A fitted model's guesses for known or invented materials (not calculations).

1. MgZnZrO4 (space group Imma): ML-HSE predicted band gap 4.9 eV
2. trigonal FeCaSbO6 (space group P-31c, No. 163): ML-HSE predicted band gap 2.8 eV
3. kesterite ZnAg2SiS4: ML-DD-RSH-CAM with spin-orbit coupling predicted band gap 3.5 eV
4. triclinic In3ScNa4Te8S3 (space group P-1, No. 2): ML-HSE predicted band gap 1.4 eV
5. orthorhombic BiIn2Na (space group Pmma, No. 51): ML-HSE predicted band gap 0.0 eV
6. triclinic In3NbTaBa4O13 (space group P-1, No. 2): ML-HSE predicted band gap 1.1 eV
7. Li2MgCl4 (space group P4122): ML-HSE predicted band gap 7.2 eV
8. monoclinic USr2Tl3S6 (space group C2/m, No. 12): ML-HSE predicted band gap 2.3 eV
9. hexagonal RbYO4C (space group P-62m, No. 189): ML-HSE predicted band gap 5.8 eV
10. monoclinic MgHg3S4 (space group Cc, No. 9): ML-HSE predicted band gap 1.3 eV
11. trigonal Cd2Ag2Ca3P4 (space group P-3m1, No. 164): ML-HSE predicted band gap 0.8 eV
12. monoclinic Ti2K2S5 (space group C2/c, No. 15): ML-HSE06+D3 predicted band gap 2.0 eV
13. tetragonal ZnRuCo2C (space group P4/mmm, No. 123): ML-HSE predicted band gap 0.0 eV
14. monoclinic La4GeBiSe2 (space group P2/m, No. 10): ML-HSE06 with spin-orbit coupling predicted band gap 0.0 eV
15. Ba7SbS5 (space group I222): ML-HSE predicted band gap 0.0 eV
16. monoclinic LiRbF2 (space group C2/c, No. 15): ML-HSE predicted band gap 8.5 eV
17. Y2HfO5 (space group Cmc21): ML-HSE predicted band gap 5.9 eV
18. AgReO4 (space group I41/a): ML-HSE predicted band gap 3.5 eV
19. Rb2SnS3 (space group C2/m): ML-HSE06 with spin-orbit coupling predicted band gap 3.3 eV
20. triclinic TaSb2P2S6Cl5 (space group P-1, No. 2): ML-HSE predicted band gap 2.9 eV
21. orthorhombic Au4Ta (space group Immm, No. 71): ML-HSE predicted band gap 0.0 eV
22. Hf5MgMnNb6Sb4 (space group I-4): ML-HSE predicted band gap 0.0 eV
23. tetragonal In8BeZn4MgPbSe20 (space group I-4, No. 82): ML-HSE predicted band gap 1.1 eV
24. trigonal VSbWO6 (space group P-31c, No. 163): ML-HSE predicted band gap 1.0 eV